Estimates for ideal, clean interfaces

crystal & method & remark & separation work [J m⁻²] \\
\hline
WN(10-10) deposited on YCu5(0001) & ML-estimated r²SCAN+rVV10 & - & 2.9 \\
Nb5B6(010) deposited on K2S3(010) & ML-estimated r²SCAN+rVV10 & this method failed a lab check: work of separation & 3.01 \\